At the ML-r2SCAN meta-GGA level, LaNiAl9 in P63/mmc shows an imaginary part of the dielectric constant due to interband transitions at 1.25 eV of 57.6.
According to ML-r²SCAN+rVV10, In(101) deposited on Al2O3(0001) (corundum structure) has a vertical distance across the interface of 2.37 Å.
According to ML-r2SCAN meta-GGA, Ba4Y3S8 in Pmn2_1, #31 has a solar absorptance of an opaque sample of 81.6 %.
According to ML-r2SCAN meta-GGA, LaZrTi7Cu3Ni5 in Cm, #8 has a bulk modulus divided by modulus of rigidity of 2.86.
At the ML-r2SCAN meta-GGA level, K2CaNiH6 in P2_1/m, #11 shows an electronic band gap at the r2SCAN level without SOC of 1.34 eV.
At the ML-r2SCAN meta-GGA level, CaIr2Zn3 in Cmcm shows a TD of 234 K.
According to ML-r2SCAN meta-GGA, In2HfSO8 in Cmmm has a density of states effective mass of holes of 2.93 m_0.
According to ML-r2SCAN meta-GGA, Zr2ZnGa in P2_1/m, #11 has a first (lowest) plasmon energy of 15.6 eV.